# Machine-learning estimates for real and hypothetical materials

Formula	Space group	Case	Functional	Remark	Result
Ca$_{2}$HfSe$_{4}$	Pbam	-	ML-r²SCAN, averaged at 300 K, over all directions	-	mean hole mass 0.66 mₑ
Ba$_{2}$Mg$_{3}$F$_{10}$	C2/m	Te at the F position	ML-r²SCAN with HSE06 band edges	further charges may be stable	transition level above valence band (0/-1) 5.01 eV
Hg$_{3}$Ge	Cmcm	-	ML-DFT (r2SCAN)	-	estimated band gap 0.00 eV
FePd$_{15}$O$_{16}$	Fmmm	temperature: 300 K	ML-r²SCAN+U	-	isotopically pure lattice thermal conductivity 36 W/(m K)
Hg$_{0.625}$Zn$_{0.375}$S$_{0.8125}$Te$_{0.1875}$/Zn$_{0.0625}$Cd$_{0.5}$Mg$_{0.4375}$S interface, pseudomorphic on Zn$_{0.8125}$Cd$_{0.1875}$Se(001)	-	-	ML-HSE06 with spin–orbit coupling	this method failed a lab check	hole barrier from the first layer into the second 1.17 eV
Ag(110)–single-layer Bi$_{2}$Se$_{3}$ interface	-	-	ML-r²SCAN+rVV10	-	unrelaxed work of separation 0.84 J/m²
CoNb$_{2}$S$_{6}$	C2/m	neutral S monovacancy, sulfur chemical potential at its upper limit	ML-DFT (r2SCAN)	-	formation energy 1.34 eV
RbNa$_{3}$(NO$_{3}$)$_{4}$	R32	-	ML-r²SCAN, quasi-harmonic to first order	-	mean linear thermal expansion at 300 K by r2SCAN 30.6 10⁻⁶/K
Pb2Sb2S5	Pnma	-	ML-r²SCAN+rVV10	-	estimated band gap 1.33 eV
DyNiBi	F-43m	C on Bi's site, in the growth that favours it most	ML-r²SCAN with HSE06 band edges	further charges may be stable	formation energy with Fermi level in mid gap 4.17 eV
Li$_{2}$AgGa$_{2}$	R$\bar{3}$m	(11$\bar{2}$0) face	ML-DFT (r2SCAN)	-	surface energy 0.74 J/m²
FeAl$_{4}$O$_{7}$	P2$_{1}$/m	-	ML-r²SCAN+U and HSE06	-	static dielectric constant 9.7
Zn$_{3}$Sb$_{2}$As$_{4}$	Fd$\bar{3}$m	-	ML-r²SCAN+rVV10	-	estimated band gap 0.00 eV
Ge$_{3}$Os$_{4}$Se	P2$_{1}$3	-	ML-hybrid DFT (HSE06)	-	estimated band gap 0.78 eV
Pnma Sb2Se3(100) on Pnma Sr2Ge(001)	-	-	ML-r²SCAN+rVV10 with HSE06 band edges	-	valence offset (film less substrate) -0.98 eV
La$_{5}$As$_{4}$Se	Immm	(010) face	ML-DFT (r2SCAN)	-	surface energy 0.64 J/m²
Li$_{2}$SrW$_{2}$O$_{8}$	P$\bar{1}$	-	ML-r²SCAN+U	-	hole mass 7.5 m_e
Li3IrO4	C2/m	-	ML-DFT (r2SCAN)	-	hole mass 6.4 m_e
YAl4Cu2Bi2	C2/m	-	ML-DFT (r2SCAN)	-	bulk modulus 61 GPa
CaHfN$_{2}$	P4/nmm	-	ML-HSE06 with spin-orbit coupling where it matters, averaged at 300 K, over all directions	-	mean hole mass in HSE06 0.61 mₑ
Ba$_{5}$Si$_{2}$P$_{6}$	Pbam	-	ML-r²SCAN+rVV10	-	bulk modulus 46.5 GPa
Ge$_{0.7}$Er$_{0.3}$O$_{1.85}$ gate dielectric on 4H-SiC	-	-	ML-r²SCAN with hybrid band edges	a learned potential made the glass; this method failed a lab check; 4f levels left out	electron barrier 0.06 eV
Sr8In6O17	C2/m	-	ML-DFT (r2SCAN)	-	shear modulus 52 GPa
Ta$_{4}$GeC$_{2}$Se	P$\bar{6}$m2	-	ML-DFT (r2SCAN)	-	plasma frequency 4.86 eV
C$_{5}$H$_{5}$BF$_{4}$KNO	Pbcm	(001) face, from the bulk band edges	ML-DFT (r2SCAN)	-	ionization potential 6.47 eV
La$_{2}$LuRhO$_{6}$	P2$_{1}$/c	(001) face, from the bulk band edges	ML-hybrid DFT (HSE06)	-	ionization potential 4.09 eV
Cu$_{2}$HfMg	Fm$\bar{3}$m	-	ML-r²SCAN, from the Fermi surface	-	mean plasma frequency 5.09 eV
V$_{5}$SeS$_{7}$	C2/m	-	ML-r²SCAN+rVV10	-	plasma frequency 0.74 eV
Y$_{7}$Hf$_{2}$Pd$_{2}$Se$_{5}$	P$\bar{6}$2m	-	ML-DFT (r2SCAN)	-	formation energy -1.40 eV per atom
a-Ga$_{2}$O$_{3}$-In$_{2}$O$_{3}$ (molar ratio 63:37)	-	-	ML-r²SCAN+rVV10	a learned potential made the glass	Young's modulus 114 GPa
AuAl$_{31}$As$_{31}$I	R3m	-	ML-DD-r²SCANH with spin-orbit coupling	-	estimated band gap 1.82 eV
Zr(TeO$_{3}$)$_{2}$	P2$_{1}$	-	ML-DFT (r2SCAN)	-	static dielectric constant 13.3